ML estimates for materials that may not exist.

1. Sr4Tl2Sb2S3O9 (I-4, #82): ML-r2SCAN shifted to the HSE06 gap onset of direct absorption at 10 per μm 3.19 eV
2. CsKB8O12F2 (P321, #150): ML-r2SCAN shifted to the HSE06 gap onset of direct absorption at 10 per μm 9.08 eV
3. Ca2MnF6 (P4_2/mnm, #136): ML-r2SCAN+U shifted to the HSE06 gap onset of direct absorption at 10 per μm 8.90 eV
4. TlInPbBr3F3 (P-31c, #163): ML-r2SCAN+rVV10 shifted to the HSE06 gap onset of direct absorption at 10 per μm 4.41 eV
5. Ba15SrTe8O40 (P1): ML-r2SCAN shifted to the HSE06 gap onset of direct absorption at 10 per μm 5.57 eV
6. RbNiF3 (P6_3/mmc, #194): ML-r2SCAN+U shifted to the HSE06 gap onset of direct absorption at 10 per μm 7.05 eV
7. Bi2OF4 (P42/mnm): ML-r2SCAN shifted to the HSE06 gap + SOC onset of direct absorption at 10 per μm 4.71 eV
8. Ga8Te9Se3 (P3221): ML-r2SCAN+rVV10 shifted to the HSE06 gap onset of direct absorption at 10 per μm 2.56 eV